Properties predicted by machine learning:

AuZn$_6$Ga$_{12}$ in R-3, (10-11) facet
functional: ML-r2SCAN
specific surface energy: 0.63 J/m²

Mg$_3$B$_2$N$_4$ in Immm, Li incorporated on the Mg sublattice, in the growth environment that most promotes this defect
functional: ML-r2SCAN with HSE06 band edges
remark: further charges may be stable
E$_{form}$ (E$_F$ at midgap): 1.31 eV

Y$_3$Si$_2$C$_2$ in I4/mmm, (101) facet
functional: ML-r2SCAN
specific surface energy: 1.41 J/m²

film of TiPdGe on 6H-SiC(0001)
functional: ML-r2SCAN with HSE06 band edges
remark: this method failed a lab check
electron injection barrier: 0.81 eV

film of MgRh on ZnO(10-10)
functional: ML-r2SCAN with HSE06 band edges
remark: this method failed a lab check
electron injection barrier: -0.05 eV

a-Se$_{0.5}$Sb$_{0.28}$Ge$_{0.22}$
functional: ML-r2SCAN with HSE06's shift
remark: a learned potential made the glass; this method failed a lab check
predicted Tauc-plot optical bandgap: 0.89 eV

PrY$_3$Te$_6$ in P2$_1$/m
functional: ML-r2SCAN+rVV10
remark: 4f levels left out
predicted band gap E$_g$: 0.48 eV

F dissolved in Ag at 550 K
functional: ML-r2SCAN
free energy of grain boundary segregation: -0.62 eV